Task: estimate the ML-DFT (r2SCAN) result for Pt in the Al matrix (T = 550 K).
Answer: intergranular segregation free energy -0.57 eV

Task: estimate the ML-DFT (r2SCAN) result for Tc in the Ta matrix (T = 500 K).
Answer: intergranular segregation free energy -0.20 eV

Task: estimate the ML-DFT (r2SCAN) result for Ga in Ag at 600 K.
Answer: intergranular segregation free energy -0.19 eV

Task: estimate the ML-DFT (r2SCAN) result for Li in the Pt matrix (T = 600 K).
Answer: intergranular segregation free energy 0.02 eV